# Estimates from a network trained on simulations (not first-principles results)

We ran ML-r2SCAN with HSE06 band edges on the La2Ni3–ZnS(110) interface (remark: this method failed a lab check) and found that its n-type Schottky barrier is 0.9 eV.
We ran ML-r2SCAN with HSE06 band edges on the Pt2Si–AlN(000-1) interface (remark: this method failed a lab check) and found that its n-type Schottky barrier is 2.5 eV.